compound; symmetry; system; theory; remark; result
ZrGeAl; Imma; -; ML-r²SCAN; -; K0 118 GPa
Nb2Os2GeBe; Pmc2_1, orthorhombic; -; ML-r²SCAN; -; K0 245 GPa
BaCu2ScPoS3; P1, triclinic; -; ML-r2SCAN+rVV10; -; hole effective mass mp* 0.8 m_e
CaAgInF6; P4_2nm, tetragonal; -; ML-r²SCAN; -; εs 6.2
SrCdIn(OH)Se3; R-3m, rhombohedral; -; ML-HSEsol; -; predicted energy band gap 1.6 eV
In0.25Al0.3125Ga0.4375As/InxGa1−xP (x = 0.9375) heterojunction grown on In0.25Ga0.75As(001); -; -; ML-HSE06 with spin–orbit coupling; this method failed a lab check; conduction band offset (second layer relative to the first layer) -0.2 eV
BAgP2S6; P-31c, trigonal; -; ML-r2SCAN+rVV10; -; electron band mass 1.0 m_e
amorphous Zr43Y29Bi28 oxide; -; -; ML-r2SCAN+rVV10; a learned potential made the glass; density 6.4 g/cm^3
K2BaMo2O8; R-3m, rhombohedral; -; ML-HSE06; -; electronic dielectric constant 2.9
amorphous Si12.4Ti12Ta9.8Mg2.2O40.1N23.6; -; -; ML-r²SCAN; a learned potential made the glass; predicted band gap including tail states 2.2 eV
LaHfTaO6; P21/c; (001) surface, from the bulk band edges; ML-HSE06; -; valence band maximum below the vacuum level 7.6 eV
Sr2LiY4NbC2O14; R-3, rhombohedral; -; ML-r²SCAN; -; hole effective mass mp* 10 m_e
BaCa8S23; P2_1/c, monoclinic; temperature: 300 K; ML-r2SCAN+rVV10; -; isotope-pure lattice thermal conductivity (LTC) 1.1 W/m·K
Zr6CBr12; R-3, rhombohedral; (10-14) slab; ML-r2SCAN+rVV10; -; valence band maximum below the vacuum level 4.1 eV
AlSb/InxAl1−xAs (x = 0.5) heterojunction grown on GaSb(001); -; -; ML-HSE06 with spin–orbit coupling; this method failed a lab check; valence band offset (first layer relative to the second layer) 0.3 eV
tetragonal TiAl(101) contact on rhombohedral KLaTe2(01-12); -; -; ML-r2SCAN+rVV10 with HSE06 band edges; this method failed a lab check; ΦBn 0.5 eV
Ba2LaNbO6; P6_3/mmc, hexagonal; -; ML-PBEsol+U, on the structure from r2SCAN; -; electronic dielectric constant 4.6
AgMn2AsS4; I-4; (100) surface; ML-r²SCAN; -; valence band maximum below the vacuum level 5.7 eV
Sr8Ta3N8; P6_3/mmc, hexagonal; -; ML-r²SCAN; -; predicted energy band gap 0.0 eV
C2H8Cl6CuAsNp; P2_1/c, monoclinic; -; ML-r2SCAN+rVV10; -; hole effective mass mp* 15 m_e
Hf2ON2; P1, triclinic; vacancy on the Hf sublattice (V_Hf), defect formation energy minimized over growth conditions; ML-r2SCAN with HSE06 band edges; further charges may be stable; defect formation energy at mid-gap 6.8 eV
scandium(III) sulfide; Fddd, orthorhombic; H interstitial defect (H_i), defect formation energy minimized over growth conditions; ML-r2SCAN with HSE06 band edges; further charges may be stable; defect formation energy at mid-gap 0.9 eV
amorphous La-Al-Si-O (cation ratio La:Al:Si = 48:27:25); -; -; an ML model of a learned potential; -; density 4.6 g/cm^3
ordered Mg0.125Zn0.875Se; F-43m, cubic; Mg hopping between interstitial positions, ion charge: 2, path: the easiest; ML-r2SCAN on a learned potential's paths; -; migration energy barrier 0.8 eV